Estimates from a network trained on simulations for known or invented materials (not calculations).

With ML-DFT-PBEsol, we obtain for Si₃O [C2/m, monoclinic] an incompressibility of 84 GPa.
With ML-r2SCAN+rVV10, we obtain for amorphous Ge49Fe46Si5 oxide (remark: a learned potential made the glass) an E of 64 GPa.